# ML estimates for real and hypothetical materials (not simulated directly)

Rb2H2Se (C2/c, No. 15), oxygen substituting for hydrogen (OH), Δμ at the growth limit of lowest defect ΔH_f by ML-r2SCAN+rVV10 with HSE06 band edges (remark: further charges may be stable) → formation energy with Fermi level in mid gap 1.38 eV
zinc metastannate (ZnSnO3) (R3c, No. 161), magnesium interstitial defect (Mg_{i}) by an ML model of the study of a defect (r2SCAN, against HSE06's band edges) (remark: further charges may be stable) → defect's formation energy in mid-gap, under the growth that favours it -0.78 eV
Ge/ZnS0.5Se0.3125Te0.1875 heterojunction, strained to Si0.40625Ge0.59375 (001) by ML-HSE06 with spin–orbit coupling (remark: this method failed a lab check) → hole barrier from the first layer into the second 1.38 eV
V2MnK2O7(001) surface (P-421m, No. 113) by ML-r2SCAN+rVV10 → ionization potential 3.07 eV
W4Mg3S8Br6 (P-1, No. 2) by ML-G0W0 with spin-orbit coupling → estimated band gap 2.46 eV
glassy silicon zirconium strontium aluminum oxynitride (Si0.46Zr0.26Sr0.19Al0.09O0.81N0.637) by ML-r2SCAN+rVV10 (remark: a learned potential made the glass) → formation energy -2.39 eV/atom
Gd2I2Br (C2/m) by ML-HSE06 hybrid DFT → estimated band gap 0.80 eV
interface between Au (111) and TaSi2 (0001) (C40 type) by ML-r2SCAN+rVV10 (remark: this method failed a lab check) → work of separation 2.83 J/m²
glassy magnesium oxynitride (MgO0.553N0.298) by an ML model of a learned potential → density 2.93 g/cm³
Ru2Ga2BeO8 (P1, No. 1) by ML-r2SCAN meta-GGA → mean lattice thermal conductivity with one isotope of each element at 300 K by the Boltzmann equation in r2SCAN 14.2 W/(m K)
CdFe4V2O12 (P1) by ML-r2SCAN+U → shear modulus 41.6 GPa
PbHo2S4 (Pnma), (100) surface by ML-r2SCAN+rVV10 → surface energy 0.63 J/m²
ordered Ta0.5Nb0.5Al3 (P4/mmm, No. 123) by ML-r2SCAN meta-GGA → plasma frequency 1.72 eV
ZrRh3/Si (111) by ML-r2SCAN meta-GGA → interface energy -1.30 J/m²
ZrAuIn (F-43m), interstitial H by ML-r2SCAN with HSE06 band edges (remark: further charges may be stable) → transition level above valence band (+1/0) 0.57 eV
tin monosulfide (SnS) (P4/nmm, No. 129) by ML-HSE06 hybrid DFT → electronic permittivity 15.1
W2Mg3H18 (R-3c, No. 167) by ML-r2SCAN and r2SCAN+rVV10 → static dielectric constant 8.1
Al2Cs2As2O7 (Imm2, No. 44) by ML-r2SCAN meta-GGA → mean electron effective mass 1.07 electron masses
Ni2Co7 (Cmcm, No. 63) by ML-r2SCAN meta-GGA → plasma energy in r2SCAN 6.35 eV
interface between CuZn (110) and MgF2 (110) (rutile type) by ML-r2SCAN+rVV10 (remark: this method failed a lab check) → work of separation 0.48 J/m²
fcc platinum, single copper impurity atom by ML-r2SCAN meta-GGA → heat of solution from its element -0.45 eV
cubic LaRu2 (100)/rhombohedral GeTe (11-20) stack by ML-r2SCAN+rVV10 with HSE06 band edges (remark: this method failed a lab check) → electron barrier 0.65 eV
GaAs/In0.0625Al0.5625Ga0.375As0.75P0.25 heterojunction, strained to GaAs (001) by ML-HSE06 with spin–orbit coupling (remark: this method failed a lab check) → electron barrier from the first layer into the second 0.23 eV
AgOSiN (R3m) by ML-r2SCAN meta-GGA (remark: without LO-TO splitting) → highest zone-center phonon frequency 988 cm⁻¹
IrTe2 on Cd2SeTe(110) by ML-r2SCAN meta-GGA → interface energy 0.66 J/m²
Ce2Rb2SePo3 (P3m1, No. 156) by ML-r2SCAN+rVV10 → mean electron effective mass 17.3 electron masses
In2TeO6 (P321), Sn on In's site by ML-HSE06 hybrid DFT (remark: further charges may be stable) → transition level above valence band (+1/0) 3.07 eV
ordered Hf0.25Ti0.75O2 (Cm, No. 8) by ML-HSE06 hybrid DFT → estimated band gap 4.22 eV
Y2Si2O7 (C2/m), (10-1) surface, from the bulk band edges by ML-HSE06 hybrid DFT → ionization potential 8.05 eV
melt-quenched amorphous Zr0.51Ni0.49 by ML-r2SCAN meta-GGA (remark: a learned potential made the glass) → density 7.46 g/cm³
glassy NH (atomic ratio N:H = 53:47, ρ = 2.349 g/cm³) by ML-r2SCAN+rVV10 (remark: a learned potential made the glass) → Young's modulus 194 GPa
TiGe2O6 (C2/c, No. 15), oxygen diffusion via vacancies, ion charge: -2, path: the easiest by ML-HSE06 on a learned potential's paths → migration barrier 0.74 eV